crystal, symmetry, functional, result
Ta3VO10, "Pnn2, #34", ML-r²SCAN, bulk modulus 157 GPa
Ca2Pd3, "Immm, #71", ML-r²SCAN, estimated band gap 0.0 eV